| Crystal | Functional | Remark | Result |
|---|---|---|---|
| cubic SrHg(111) deposited on rhombohedral Al2O3(0001) | ML-r2SCAN+rVV10 | this method failed a lab check | interfacial work of separation 1.88 J m-2 |
| P11Te14Se75 glass | ML-r2SCAN with HSE06's shift | a learned potential made the glass; this method failed a lab check | predicted Tauc bandgap E_g 1.14 eV |